Learned estimates of DFT results (not first-principles results)

ML-hybrid DFT (HSE06) predicts that Ti(Al) in rhombohedral Al4 C3 (space group R3̄m, #166) (remark: further charges may be stable) has an ε(0/1-) − E_v of 2.3 eV.
ML-DFT (r2SCAN) gives the (11-20) surface of CaMnSe2 (space group P3m1) a valence band maximum below the vacuum level of 5.1 eV.
ML-r2SCAN+rVV10 gives Os(0001) in contact with Bi₂O₃(010) (remark: this method failed a lab check) a W_sep of 1.2 J m-2.
ML-r2SCAN+rVV10 predicts that Ag2BaB6Te2 (space group Aea2) has a bulk elastic modulus of 54 GPa.
ML-HSE06+SOC gives the InAlAs (In fraction 0.125)–In₀.₁₂₅Al₀.₃₇₅Ga₀.₅As₀.₈₁₂₅Sb₀.₁₈₇₅ heterointerface, (001) orientation, at the in-plane lattice constant of GaAs (remark: this method failed a lab check) a ΔE_v (In₀.₁₂₅Al₀.₈₇₅As relative to In₀.₁₂₅Al₀.₃₇₅Ga₀.₅As₀.₈₁₂₅Sb₀.₁₈₇₅) of -0.6 eV.
ML-r2SCAN+rVV10 gives rhombohedral In1 Se8 Ta3 (space group R3̄m, #166) an elastic shear modulus of 18 GPa.
ML-hybrid DFT (HSE06) predicts that rhombohedral Bi3 Nb4 O26 Ta3 Y4(112̄0) (space group R3, #146) (from the bulk band edges) has a valence band maximum below the vacuum level of 3.9 eV.
ML-DFT (r2SCAN) gives the (011) surface of Zr2Be3Si4N10 (space group P2) a valence band maximum below the vacuum level of 5.4 eV.